Surrogate-model predictions

ML-predicted r2SCAN+rVV10 gives Pm$\bar{3}$m NbRh$_3$ (111) on top of P4/mbm V$_3$B$_2$ (100) a work of interfacial separation of 5.11 J m⁻².
ML-predicted r2SCAN+rVV10 predicts that P$\bar{3}$1m BaSb$_2$O$_6$ (10$\bar{1}$1) on top of Pm$\bar{3}$m Sr$_3$BiN (110) has a work of interfacial separation of 1.1 J m⁻².
ML-predicted r2SCAN+rVV10 predicts that the Ir (001)/NbN (110) (rock salt structure) interface (remark: this method has passed no lab check, and failed one on pairs that react) has a work of separation (WoS) of 4.48 J m⁻².
ML-predicted r2SCAN+rVV10 gives Ni(001) on Ta2B(101) (CuAl2 structure) (remark: this method has passed no lab check, and failed one on pairs that react) a work of separation (WoS) of 4.96 J m⁻².
ML-predicted r2SCAN+rVV10 gives the CuAu (101)/Sn-ended SrSnO$_3$ (010) (orthorhombic perovskite structure) interface (remark: this method failed a lab check: a work of adhesion's change between two substrates) a work of separation (WoS) of 1.3 J m⁻².
ML-predicted r2SCAN+rVV10 predicts that Pm-3m YMg(110) on Pnma BaCO3(001) (remark: this method failed a lab check: work of separation) has a work of interfacial separation of 1 J m⁻².
ML-predicted r2SCAN+rVV10 gives I4/mmm MoSi$_2$ (001) on top of Fm$\bar{3}$m CdF$_2$ (110) (remark: this method failed a lab check: work of separation) a work of interfacial separation of 1.66 J m⁻².
ML-predicted r2SCAN+rVV10 gives Pm$\bar{3}$m HfRu (110) on top of P$\bar{6}$m2 ZrTe (10$\bar{1}$0) a work of interfacial separation of 1.83 J m⁻².
ML-predicted r2SCAN+rVV10 gives Fm$\bar{3}$m ThSe (100) on top of Cmcm Hf$_3$AlN (001) a work of interfacial separation of 1.56 J m⁻².
ML-predicted r2SCAN+rVV10 gives Fm$\bar{3}$m TbTe (100) on top of I4/m CsAgO (110) (remark: this method failed a lab check: work of separation) a work of interfacial separation of 0.56 J m⁻².
ML-predicted r2SCAN+rVV10 gives Pm$\bar{3}$m Ca$_3$SnO (100) on top of I$\bar{4}$2m Zr$_3$GeO$_8$ (001) a work of interfacial separation of 1.59 J m⁻².
ML-predicted r2SCAN+rVV10 gives R$\bar{3}$m Sr$_2$NBr (0001) on top of Pnma SrCaGe (001) a work of interfacial separation of 0.43 J m⁻².